Estimated by a model fitted to DFT

According to ML-r2SCAN+rVV10, LaCd(100) on CdTe(110) (remark: this method failed a lab check: work of separation) has a work of separation per unit area of 1.72 J/m^2.
At the ML-r2SCAN+rVV10 level, Rh(111) on Nd₂O₃(011̄1) (remark: this method failed a lab check: work of separation) shows a work of separation per unit area of 1.68 J/m^2.
According to ML-r2SCAN+rVV10, Ti₅Si₃(101̄0) on LiB₃O₅(100) (remark: this method failed a lab check: work of separation) has a work of separation per unit area of 1.44 J/m^2.
According to ML-r2SCAN+rVV10, W₅Si₃(100) on ZnF₂(100) (remark: this method failed a lab check: work of separation) has a work of separation per unit area of 1.46 J/m^2.
At the ML-r2SCAN+rVV10 level, La(001) on rock salt-type TaN(001) (remark: this method has passed no lab check, and failed one on pairs that react) shows an interface separation energy of 1.99 J/m^2.
At the ML-r2SCAN+rVV10 level, fcc Co(111) on InGaN₂(010) [wurtzite (10-10)] (remark: this method failed a lab check: work of separation) shows a work of separation per unit area of 2.45 J/m^2.
At the ML-r2SCAN+rVV10 level, Fm-3m Cu(111) on P4/nmm BaHCl(101) (remark: this method failed a lab check: work of separation) shows a work of separation per unit area of 0.77 J/m^2.
According to ML-r2SCAN+rVV10, Zr₃Al₃C₅(0001) on InGaO₃(101̄0) (remark: this method failed a lab check: work of separation) has a work of separation per unit area of 2.56 J/m^2.
According to ML-r2SCAN+rVV10, Pbcn W2C(101) on I41md TaAs(101) has a work of separation per unit area of 4.17 J/m^2.
At the ML-r2SCAN+rVV10 level, Fm-3m Ag(111) on C2/m Al2O3(100) (remark: this method failed a lab check: work of separation) shows a work of separation per unit area of 0.5 J/m^2.
According to ML-r2SCAN+rVV10, tetragonal MoO₂(101) on GaF₃(0001) (remark: this method failed a lab check: work of separation) has a work of separation per unit area of 1.65 J/m^2.
According to ML-r2SCAN+rVV10, TiSi₂(010) [Cmcm] on CaS(100) (remark: this method failed a lab check: work of separation) has a work of separation per unit area of 0.89 J/m^2.
According to ML-r2SCAN+rVV10, Fe₂B(001) on Au(111) has a work of separation per unit area of 3.19 J/m^2.
According to ML-r2SCAN+rVV10, Au(001) on MgB-terminated MgB₂(101̄4) (remark: this method has passed no lab check, and failed one on pairs that react) has an interface separation energy of 2.65 J/m^2.
According to ML-r2SCAN+rVV10, BaPd(010) on NiSi₂(111) has a work of separation per unit area of 1.62 J/m^2.
According to ML-r2SCAN+rVV10, PtSn(101̄1) on NdGa₂(101̄2) has a work of separation per unit area of 2.84 J/m^2.
According to ML-r2SCAN+rVV10, LiZnN(110) on PbS(110) has a work of separation per unit area of 0.98 J/m^2.
According to ML-r2SCAN+rVV10, Ga(010) on B-ended ScB2(11−21) (aluminium diboride structure) (remark: this method has passed no lab check, and failed one on pairs that react) has an interface separation energy of 2.5 J/m^2.
According to ML-r2SCAN+rVV10, CaGe₂O₅(100) on CuInS₂(103) has a work of separation per unit area of 0.72 J/m^2.
At the ML-r2SCAN+rVV10 level, Bi(0001) on Sr-terminated SrVO₃(001) (remark: this method has passed no lab check, and failed one on pairs that react) shows an interface separation energy of 0.56 J/m^2.
At the ML-r2SCAN+rVV10 level, K₂S(111) on AlGaN₂(010) [wurtzite (10-10)] shows a work of separation per unit area of 0.69 J/m^2.
At the ML-r2SCAN+rVV10 level, ThTe(111) on ZnO₂H₂(010) (remark: this method failed a lab check: work of separation) shows a work of separation per unit area of 2.23 J/m^2.
According to ML-r2SCAN+rVV10, Al(111) on TaNi₂(112) has a work of separation per unit area of 4.46 J/m^2.
At the ML-r2SCAN+rVV10 level, TiRe(110) on HfB₂(0001) shows a work of separation per unit area of 6.16 J/m^2.
According to ML-r2SCAN+rVV10, YGe₃(010) on SrMg(110) has a work of separation per unit area of 2.13 J/m^2.
At the ML-r2SCAN+rVV10 level, Pm-3n V3Ge(111) on P-3m1 Ba5Ta4O15(0001) (remark: this method failed a lab check: work of separation) shows a work of separation per unit area of 1.42 J/m^2.
At the ML-r2SCAN+rVV10 level, LiGa(110) on KHoS₂(101̄4) (remark: this method failed a lab check: work of separation) shows a work of separation per unit area of 0.79 J/m^2.
According to ML-r2SCAN+rVV10, Bi(0001) on diamond-type C(001) (remark: this method failed its lab check) has an interface separation energy of 0.69 J/m^2.
According to ML-r2SCAN+rVV10, P-3m1 TiSe2(0001) on P6/mmm FeSn(20-21) has a work of separation per unit area of 0.81 J/m^2.
At the ML-r2SCAN+rVV10 level, Ti₅Si₄(101) on TiC(100) shows a work of separation per unit area of 2.93 J/m^2.
At the ML-r2SCAN+rVV10 level, P3121 Te(10-10) on I4/mcm KN3(100) shows a work of separation per unit area of 0.21 J/m^2.
According to ML-r2SCAN+rVV10, NiAl(110) on V-terminated V₃Si(111) (remark: this method has passed no lab check, and failed one on pairs that react) has an interface separation energy of 3.59 J/m^2.